Surrogate-model predictions for real and hypothetical materials (not first-principles results)

Sr5Rh2Al5 (space group C2/m) was studied in ML-r²SCAN, where its volume equals 27.9 Å³/atom.
The lithium vacancy (VLi) in tetragonal LiHg2GaS4 (space group #82) (in the growth regime where the defect forms most readily) was studied in ML-r2SCAN with HSE06 band edges (remark: further charges may be stable), where its formation energy with Fermi level at valence band top (charge +1) equals 0.74 eV.
N on Se's site in GeIrSe (space group P21) (in the growth that favours it most) was studied in ML-r2SCAN with HSE06 band edges (remark: further charges may be stable), where its formation energy with Fermi level at valence band top (charge -1) equals 4.12 eV.
Within ML-r²SCAN, Ta3Zn2N (space group P4132) is found to have a hydrostatic bulk modulus of 231 GPa.
Within ML-r²SCAN, Ba3La4Zr3Ge3O21 (space group R3m) is found to have a total infrared intensity of 33128 km/mol.
trigonal CaNa2(CO3)2 (space group #147) was studied in ML-r2SCAN+rVV10, where its electron density of states mass equals 0.95 m_e.
Mg(0001) (P63/mmc)/HfZrO4(101) (P-1) [baddeleyite (-101)] was studied in ML-r2SCAN+rVV10 with HSE06 band edges (remark: this method failed a lab check), where its hole barrier equals 4.65 eV.
Within ML-r²SCAN, orthorhombic ZnSnAsP (space group #24) is found to have a largest harvesting figure of 0.03 GPa.